- Tc2BiNaO6 (space group R32, #155): ML-hybrid DFT (HSE06) electronic permittivity 7.47
- Be12Pt (space group I4/mmm, #139): ML-DFT (r2SCAN) shear modulus 108 GPa
- CaMgPd2As2 (space group R-3m): ML-GW (G0W0@HSE06) estimated band gap 0.10 eV
- amorphous silicon lanthanum gallium oxide (Si0.44La0.3Ga0.26O1.72): ML-r²SCAN+rVV10 (remark: a learned potential made the glass) formation energy -3.01 eV/atom
- Gd2Te3O12 (space group Pbcn, #60): ML-DFT (r2SCAN) shear modulus 34.7 GPa
- Li3AsSe4 (space group I-42m, #121), (101) face: ML-DFT (r2SCAN) surface energy 0.30 J/m²
- Au3K4Cs2C6 (space group C2221, #20), temperature: 300: ML-DFT (r2SCAN) mean lattice thermal conductivity with one isotope of each element at 300 K by the Boltzmann equation in r2SCAN 1.07 W/(m K)
- amorphous N-Y (41 at.% Y, balance N, 2.971 g/cm3): ML-r²SCAN+rVV10 (remark: a learned potential made the glass) formation energy -1.44 eV/atom
- Sc3ON (space group R-3, #148): ML-DFT (r2SCAN) plasma frequency 2.46 eV
- Ir2ZnLa6 (space group P-3m1, #164): ML-DFT (r2SCAN) estimated band gap 0.00 eV
- PdY3N (space group Cmcm, #63): ML-DFT (r2SCAN) bulk modulus 90 GPa
- Sr2Cu4Zn5 (space group C2/m): ML-DFT (r2SCAN) resistivity at 300 K 25.7 μΩ cm
- Mg2Ge3O8 (space group C2/m, #12): ML-hybrid DFT (HSE06) estimated band gap 5.33 eV
- SiO2/HfO2 (amorphous, oxide dipole layer with Mo/Pr = 50/50): ML-DFT (r2SCAN) (remark: a learned potential made the glass; this method failed a lab check; the HfO2 is largely crystalline) threshold shift -0.401 V
- indium in titanium at 700 K: ML-DFT (r2SCAN) free energy of segregation to grain boundaries -0.23 eV
- Li2NiV2O7 (space group Imma): ML-DFT (r2SCAN) static permittivity 10.9
- K0.5Na0.5Ta0.5Sb0.5O3/CaxPb1−xZrO3 (x = 0.5) grown on PbHfO3(001): an ML model of a dielectric-dependent hybrid with spin–orbit coupling (remark: this method failed a lab check) hole barrier from the first layer into the second -1.22 eV
- Rh3Pd (space group Pm-3m, #221), neutral Pd vacancy, under palladium-rich conditions: ML-DFT (r2SCAN) defect formation energy 1.68 eV
- LuAP (space group R3, #146): ML-PBE0 (remark: without LO-TO splitting) top optical phonon 721 cm⁻¹
- Ta2OSe4Br10 (space group P-1, #2): ML-r²SCAN+rVV10 shear modulus 7.5 GPa
- Cr13La16 (space group P63/m, #176): ML-DFT (r2SCAN) bulk modulus 33.1 GPa
- VIn2Te2 (space group P-3m1, #164): ML-HSE06+D3 estimated band gap 0.00 eV
- SiO2/HfO2 (amorphous, oxide dipole layer with Ta/In = 50/50): ML-DFT (r2SCAN) (remark: a learned potential made the glass; this method failed a lab check; the HfO2 is largely crystalline) threshold shift -0.124 V
- GaAgGeSe4 (space group I-4, #82): ML-HSE06 with spin-orbit coupling where it matters, over all directions mean electron mass 0.228 electron masses
- two-layer Ni2AsTe2: ML-r²SCAN+rVV10 (remark: this method failed a lab check) work of separation 0.379 J/m²
- amorphous Te-As-Ge-Ga-Se (28 at.% As, 15 at.% Ge, 12 at.% Ga and 9 at.% Se, balance Te): ML-r²SCAN+D3 (remark: a learned potential made the glass) formation energy -0.05 eV/atom
- TiZr2HfSi6Se2 (space group Amm2, #38): ML-DFT (r2SCAN) bulk modulus 103 GPa
- zirconium in molybdenum at 400 K: ML-DFT (r2SCAN) free energy of segregation to grain boundaries -0.67 eV
- Ga (010)/Li2O (111) stack: ML-r²SCAN+rVV10 (remark: this method failed a lab check) work of separation 0.38 J/m²
- Ca4Cd6Se3S2O25 (space group C2/c), (20-1) surface: ML-DFT (r2SCAN) ionization potential 6.58 eV
- SiO2/HfO2 (amorphous, oxide dipole layer with Y/Mo = 75/25): ML-DFT (r2SCAN) (remark: a learned potential made the glass; this method failed a lab check; the HfO2 is largely crystalline) threshold shift -0.318 V
- Zn2TiRh5B2 (space group P4/mbm), (100) surface: ML-DFT (PBEsol) surface energy 2.35 J/m²